Output of a DFT surrogate for materials that may not exist:

ML-r²SCAN+rVV10 gives the Cu(111)–CaF₂(110) interface (remark: this method failed a lab check) a work of separation of 0.48 J/m².
ML-r2SCAN meta-GGA gives monoclinic Sc₂Rh₂GaMg₃ [Cm] a formation energy of -0.58 eV per atom.
ML-r²SCAN with HSE06 band edges gives the TiRe/β-Ga₂O₃(001) contact (remark: this method failed a lab check) an electron barrier of -0.11 eV.
ML-r2SCAN meta-GGA gives hexagonal Sc₅Pd₉Ge₇ [P6̄] a predicted band gap of 0.00 eV.
ML-r2SCAN meta-GGA predicts that a dilute Cu solute in A15 wolfram has a heat of solution from its element of 1.23 eV.
ML-r²SCAN+rVV10 predicts that monoclinic CsGdSnS₄ [P2₁] has a mean electron effective mass of 1.55 electron masses.
ML-HSE06 with spin–orbit coupling gives the junction between GaSb and In₀.₆₈₇₅Al₀.₃₁₂₅P (substrate: InP(001)) (remark: this method failed a lab check) a hole barrier from the first layer into the second of 1.33 eV.
ML-r²SCAN+U and HSE06 gives hexagonal Zn₆FeRhO₉ [P6₃/mmc] a static dielectric constant of 10.8.